Rough figures, taken from calculations and perturbed at random

According to approximate r²SCAN, diffusion of interstitial potassium in anatase TiO2 (charge state +1) has a migration barrier (in all three dimensions) of 1.29 eV.
According to approximate r²SCAN, migration of the Be_Zn–V_Zn pair in zinc-blende ZnSe (charge state -2) has a migration barrier (in all three dimensions) of 2.37 eV.
At the approximate r²SCAN level, diffusion of interstitial aluminum in zinc-blende BAs (charge state +3) shows a migration barrier (in all three dimensions) of 2.44 eV.
According to approximate r²SCAN, Co migration by the interstitial mechanism in SiGe (space group F-43m) (ordered zinc-blende, charge +1, unpaired electrons: 2) has a migration barrier (in all three dimensions) of 0.92 eV.
At the approximate r²SCAN level, diffusion of interstitial lithium in monoclinic HfO2 (charge state +1) shows a migration barrier (within the (1 0 0) plane) of 1.6 eV.
At the approximate HSE06 level, diffusion of interstitial titanium in rock-salt MgO (charge state +2, unpaired electrons: 2) (remark: In r2SCAN a form with the displaced host atom further from the guest, or the host further rearranged, lies up to 0.2 eV below the lowest compact form) shows a migration barrier (in all three dimensions) of 1.04 eV.
According to approximate HSE06, migration of the C_N–V_N pair in β-Si3N4 (charge state 0) (remark: In r2SCAN a form with the empty site further from the guest, or the host further rearranged, lies up to 0.4 eV below the lowest compact form; The program warned of excitonic_instability at the lowest form or on the highest hop, so an electronic state may not be the lowest; At the highest saddle the closed shell isn't the lowest electronic state) has a migration barrier (at least along [0 0 1]) of 4.96 eV.
According to approximate r²SCAN, As migration by the interstitial mechanism in BN (space group F-43m) (zinc-blende, charge -1) has a migration barrier (in all three dimensions) of 6.52 eV.
According to approximate r²SCAN, diffusion of interstitial cobalt in bixbyite Sc2O3 (charge state +1, unpaired electrons: 2) has a migration barrier (in all three dimensions) of 0.99 eV.
At the approximate r²SCAN level, diffusion of interstitial sodium in diamond-cubic C (charge state +1) shows a migration barrier (in all three dimensions) of 2.16 eV.
At the approximate r²SCAN level, diffusion of interstitial platinum in rutile GeO2 (charge state +2) shows a migration barrier (along [0 0 1]) of 1.9 eV.
According to approximate r²SCAN, diffusion of interstitial hafnium in zinc-blende InP (charge state +2) has a migration barrier (in all three dimensions) of 1.74 eV.
According to approximate r²SCAN, migration of the Cu_Nb–V_Nb pair in bcc Nb has a migration barrier (in all three dimensions) of 0.87 eV.
According to approximate r²SCAN, migration of the N_O–V_O pair in θ-Al2O3 (charge state +1) has a migration barrier (along [0 1 0]) of 2.77 eV.
At the approximate HSE06 level, diffusion of interstitial sodium in wurtzite ZnO (charge state +1) shows a migration barrier (within the (0 0 1) plane) of 1.26 eV.
At the approximate r²SCAN level, diffusion of interstitial gallium in zinc-blende ZnS (charge state +1) shows a migration barrier (in all three dimensions) of 0.57 eV.